Values estimated by a neural network for materials that may not exist (not first-principles results):

With ML-r²SCAN, we obtain for non-crystalline (SnO<sub>2</sub>)<sub>0.479</sub>(ZnO)<sub>0.287</sub>(HfO<sub>2</sub>)<sub>0.17</sub>(In<sub>2</sub>O<sub>3</sub>)<sub>0.064</sub> (remark: a learned potential made the glass) a static dielectric constant of 15.7.
Calculations on the neutral Va<sub>Dy</sub> defect in Dy<sub>2</sub>Pt<sub>3</sub>Si<sub>5</sub> (space group No. 72) (dysprosium chemical potential at its upper limit) with ML-r²SCAN yield a formation energy of 3.97 eV.
With ML-r²SCAN, we obtain for LiMgSF (space group Pnma) a bulk modulus of 54 GPa.
With ML-r²SCAN, we obtain for a-Ta<sub>76</sub>Fe<sub>15</sub>B<sub>9</sub> (at.%) (remark: a learned potential made the glass) a formation energy of 0.08 eV/atom.
With ML-r²SCAN, we obtain for FrCoRhSe<sub>3</sub> (space group No. 11) a mean electron effective mass of 4.0 m_e.
Calculations on the neutral Va<sub>O</sub> defect in KAgZrO<sub>3</sub> (space group No. 11) (oxygen chemical potential at its upper limit) with ML-r2SCAN+rVV10 yield a formation energy of 3.88 eV.
Calculations on TlSnF6 (space group P-6) with ML-HSE yield an electronic permittivity of 2.50.
Calculations on amorphous Co46C49N5 at 2.161 g/cm³ with ML-r2SCAN+rVV10 (remark: a learned potential made the glass) yield a formation energy of 0.47 eV/atom.
With ML-HSE06+SOC, we obtain for Al0.125Ga0.875P/GaAs on AlP(001) (remark: this method failed a lab check) an electron barrier from the first layer into the second of 0.03 eV.
Calculations on a dilute solid solution of aluminum in zirconium (Zr) (space group No. 191) with ML-r²SCAN yield a heat of solution from its element of -0.75 eV.
Calculations on the Va<sub>Se</sub> defect in ordered MgTe<sub>0.25</sub>Se<sub>0.75</sub> (space group No. 156) with ML-HSE (remark: further charges may be stable) yield a transition level above valence band (0/-1) of 2.55 eV.
Calculations on SrCdZr2O6 (space group R3) with ML-r²SCAN yield a bulk modulus of 146 GPa.
With ML-r2SCAN+rVV10, we obtain for Ca(001) on a LiYF<sub>4</sub>(101) substrate (remark: this method failed a lab check) a work of separation of 0.59 J/m².
With ML-r2SCAN+U, we obtain for Sr<sub>2</sub>LuMn<sub>2</sub>FeO<sub>9</sub> (space group No. 62) (remark: without LO-TO splitting) a highest zone-center phonon frequency of 732 cm-1.
Calculations on K<sub>2</sub>Fe<sub>2</sub>TaO<sub>5</sub>(PO<sub>4</sub>) (space group No. 12) with ML-r2SCAN+U yield a shear modulus of 42.2 GPa.
Calculations on Pb/InGaP<sub>2</sub>(110) with ML-r²SCAN yield an interface energy of 0.54 J/m².
Calculations on a (210) slab of NiZn<sub>4</sub> (space group No. 87) with ML-GGA-PBEsol yield a work function of 4.54 eV.
With ML-r²SCAN, we obtain for a (001) slab of Ba<sub>4</sub>Pd<sub>3</sub>Au (space group No. 25) a work function of 2.01 eV.
With ML-r2SCAN+rVV10, we obtain for Cu(001) on CdF2(111) (fluorite structure) (remark: this method failed a lab check) a work of separation of 0.85 J/m².
With ML-r2SCAN+rVV10, we obtain for Cu<sub>3</sub>Au(111) on a NaTaO<sub>3</sub>(001) substrate (remark: this method failed a lab check) a work of separation of 0.75 J/m².
Calculations on the Pt_Tl + Tl_Pt antisite pair in TlPt<sub>2</sub>S<sub>3</sub> (space group No. 164) (charge: 0) with ML-r²SCAN yield an energy to exchange two nearby atoms of 3.11 eV.
Calculations on non-crystalline ZnO–Ga<sub>2</sub>O<sub>3</sub>–In<sub>2</sub>O<sub>3</sub> (84.4 mol% ZnO, 8.7 mol% Ga<sub>2</sub>O<sub>3</sub>, 6.9 mol% In<sub>2</sub>O<sub>3</sub>) with ML-r2SCAN+rVV10 (remark: a learned potential made the glass) yield a density of 5.68 g/cm³.
With ML-r2SCAN with HSE06 band edges, we obtain for NbNi3 on AlN(000-1) (remark: this method failed a lab check) an electron barrier of 2.55 eV.
With ML-r2SCAN+U, we obtain for YVTiO<sub>6</sub> (space group No. 102) a mean electron effective mass of 3.2 m_e.
With ML-r2SCAN+rVV10 with HSE06 band edges, we obtain for the N<sub>Sb</sub> defect in ordered Ga<sub>0.5</sub>Al<sub>0.5</sub>Sb (space group No. 122) (remark: further charges may be stable) a transition level above valence band (0/-1) of 0.97 eV.
With ML-r²SCAN, we obtain for an amorphous SiO<sub>2</sub>/HfO<sub>2</sub> stack with an oxide layer whose cations are 75% gallium and 25% gadolinium (remark: a learned potential made the glass; this method failed a lab check; the HfO2 is largely crystalline) a threshold shift of -0.056 V.
With ML-r2SCAN+rVV10 with HSE06 band edges, we obtain for Im-3m Nb(110) on Pm-3m SrTiO3(110) (remark: this method failed a lab check) an electron barrier of 0.08 eV.
With ML-r2SCAN+rVV10, we obtain for a (110) slab of Ca<sub>3</sub>SnO<sub>5</sub> (space group No. 123) a surface energy of 0.96 J/m2.
With ML-r²SCAN, we obtain for a (101) slab of LiFeTe<sub>2</sub> (space group No. 62) an ionization energy of 4.86 eV.
Calculations on Y<sub>2</sub>AgIn (space group No. 11) with ML-r²SCAN yield a shear modulus of 30.6 GPa.
Calculations on the S<sub>i</sub> defect in C<sub>5</sub>H<sub>6</sub>N<sub>2</sub>OSe (space group No. 14) (under the most favorable growth conditions for the defect) with ML-r2SCAN with HSE06 band edges (remark: further charges may be stable) yield a formation energy with Fermi level in mid gap of 1.04 eV.
Calculations on Nb<sub>9</sub>InGeB<sub>6</sub>C<sub>6</sub> (space group No. 65) with ML-r²SCAN yield a phonon-limited resistivity at 300 K of 43.8 μΩ cm.